Learned estimates of DFT results (not first-principles results)

We ran ML-r²SCAN+rVV10 on monoclinic As2O5 (C2) and found that its enthalpy of formation is -1.2 eV atom⁻¹.
We ran ML-r²SCAN+U on triclinic Ir8Ni7BaLa16O48 (P-1) and found that its enthalpy of formation is -2.5 eV atom⁻¹.